## CsThBiS4 [P21/c]
ML-r2SCAN results
polaron effective mass m*_p (electron): 1.47 m_0

## Al(PO3)3 [P63, No. 173]
ML-r2SCAN results
polaron effective mass m*_p (electron): 0.75 m_0

## Cs2Ag4Pt3S6 [Immm, No. 71]
ML-r²SCAN+rVV10 and r²SCAN results
polaron effective mass m*_p (electron): 0.79 m_0

## Na2LiAlP2 [Ibam, No. 72]
ML-r2SCAN results
polaron effective mass m*_p (electron): 0.79 m_0

## Cu2CdSiSe4 [I-42m, No. 121]
ML-r2SCAN results
polaron effective mass m*_p (electron): 0.113 m_0

## Sn(SO3)2 [Pa-3, No. 205]
ML-r2SCAN results
polaron effective mass m*_p (electron): 0.95 m_0

## Cd2SnTiP4 [P21, No. 4]
ML-r2SCAN results
polaron effective mass m*_p (electron): 0.79 m_0

## Sr3SbN [P63/mmc, No. 194]
ML-r²SCAN+rVV10 and r²SCAN results
polaron effective mass m*_p (electron): 0.325 m_0